InTa4Fe5 (space group P4/mmm) by ML-r²SCAN → bare intraband plasma frequency ħω_p 3.02 eV
Ni₅PB₂ (space group Immm) by ML-r²SCAN → bare intraband plasma frequency ħω_p 4.25 eV
MgFe₂Nb₂ (space group P4/mbm) by ML-r²SCAN → bare intraband plasma frequency ħω_p 2.55 eV
Sc₄TeSe₄ (space group I4/m) by ML-r²SCAN → bare intraband plasma frequency ħω_p 3.16 eV
Ca3Zn4Ga4 (space group Immm) by ML-r²SCAN → bare intraband plasma frequency ħω_p 5.16 eV
BaMnSn₃ (space group I4mm) by ML-r²SCAN → bare intraband plasma frequency ħω_p 3.49 eV
Ba₆IrAu₂ (space group C2/m) by ML-r2SCAN+rVV10 → bare intraband plasma frequency ħω_p 2.16 eV
ZnFe₄Co (space group P4/mmm) by ML-r²SCAN → bare intraband plasma frequency ħω_p 5.74 eV
CeHfMn₄AlCu₁₅ (space group P1̄) by ML-r²SCAN → bare intraband plasma frequency ħω_p 2.74 eV
Hf₃BeB₅ (space group P6̄2m) by ML-r²SCAN → bare intraband plasma frequency ħω_p 4.83 eV
Mg₄Co₆PdAs₆ (space group Im3̄m) by ML-r2SCAN+rVV10 → bare intraband plasma frequency ħω_p 2.40 eV
Ti₆MnGe₂ (space group P6̄2m) by ML-r²SCAN → bare intraband plasma frequency ħω_p 2.31 eV
MnNi₅S (space group P4/mmm) by ML-r²SCAN → bare intraband plasma frequency ħω_p 2.68 eV
La3CuGe3 (space group Cmcm) by ML-r²SCAN → bare intraband plasma frequency ħω_p 1.71 eV
ScHg₂SbSe₄ (space group I4̄m2) by ML-r²SCAN → bare intraband plasma frequency ħω_p 2.40 eV
Fe₁₂CoIr₈S₃ (space group P6₃/mmc) by ML-r²SCAN → bare intraband plasma frequency ħω_p 2.67 eV